Calculated results with some random noise added

Task: estimate the approximate r²SCAN result for Fe_{i} diffusion in zincblende AlAs (space group No. 216) (singly positive, unpaired electrons: 3).
Answer: E_m (3D) 0.32 eV

Q: What does approximate HSE06 give for C migration by the interstitial mechanism in GeO2 (space group P3121) (α-quartz, charge +4) (remark: r2SCAN's barrier changed by +0.40 eV from the smaller supercell to the larger, so it may not be converged in the cell's size; In r2SCAN a form with the displaced host atom further from the guest, or the host further rearranged, lies up to 0.3 eV below the lowest compact form)?
A: The E_m (3D) is 1.63 eV.

Q: What does approximate HSE06 give for diffusion of oxygen-site chlorine via oxygen vacancies in zircon-type HfO4Si (space group No. 141) (triply positive)?
A: The E_m (3D) is 3.57 eV.

Task: estimate the approximate r²SCAN result for Sb_{i} diffusion in ordered zincblende In0.5Ga0.5As (space group No. 115) (singly positive) (remark: The search reached its limit of time before it had tried every likely hop, so a lower path is likelier than usual).
Answer: migration energy (E_m) parallel to [1 0 0] 0.42 eV

Q: What does approximate r²SCAN give for Ni_{i} diffusion in garnet Al5O12Y3 (space group No. 230) (doubly positive, unpaired electrons: 2)?
A: The E_m (3D) is 0.98 eV.